Rough figures, taken from calculations and perturbed at random

β-Ga2O3, nearest-neighbor pair of Sn on the Ga site and an Al atom occupying a Ga site / approximate HSE06 / binding energy at E_F = the conduction band's bottom 0.01 eV
hafnon (HfSiO4), La on Hf's site next to Y on Hf's site / approximate HSE06 / stabilization energy of the pair in La_Hf(+1) + Y_Hf(-1) → La_Hf–Y_Hf(0) 0.03 eV
wurtzite GaN, As on N's site next to Zn on Ga's site / approximate HSE06 (remark: As_N–Zn_Ga can rearrange into a lower defect) / binding energy (positive if they attract) (As_N(+1) + Zn_Ga(-1) → As_N–Zn_Ga(0)) 1.09 eV
zinc-blende GaAs [F-43m], As-on-Ga substitution immediately neighbouring one N atom in place of a host As atom / approximate HSE06 / binding energy (positive if they attract) (between neutral defects) 0.72 eV
silicon, As-on-Si substitution next to As on the Si sublattice / approximate HSE06 / Fermi-level-dependent binding energy at the conduction band's bottom -0.12 eV
3C-SiC, Al_Si-P_Si complex / approximate HSE06 / complex binding energy with E_F at mid-gap 0.59 eV
wurtzite AlN, complex of B replacing an Al atom and an Y atom occupying an Al site / approximate HSE06 / binding energy at E_F = the conduction band's bottom 0.54 eV
bixbyite In2O3, 1NN complex of one Hf atom in place of a host In atom with substitutional Hf on the In site / approximate HSE06 / binding energy (positive if they attract) (Fermi level at mid-gap) -0.47 eV